Ca3Au4Ge2 (C2/m) | ML-r²SCAN | bulk modulus 68 GPa
In4Cu8GeS9 (C2/c) | ML-r²SCAN | bulk modulus 59 GPa
Ru3ZnSi2 (P-3m1) | ML-r²SCAN | bulk modulus 255 GPa
Na24Si7BO32 (R3) | ML-r²SCAN | bulk modulus 58 GPa
Rb3Na2I3Cl2 (I4/mmm) | ML-r2SCAN+rVV10 | bulk modulus 16 GPa
NaPtH2 (P4/mmm) | ML-r²SCAN | bulk modulus 81 GPa
Gd2Os2C3 (Pmm2) | ML-PBEsol | bulk modulus 186 GPa
Ra12Br5F19 (P-62m) | ML-r²SCAN | bulk modulus 45 GPa